Estimates, from a fitted model

Each compound, then its ML-estimated elastic stiffness constant C12 [GPa]
V5C3 150
Ti(TeO4)2 41
PdRh$_{2}$Al$_{9}$ 80
BaNb$_{2}$Pb$_{3}$O$_{9}$ 56
K2Mn2(TeO4)3 69
LaP$_{6}$ 32
AlSe 28
Mg2C0.7Si0.3O4 70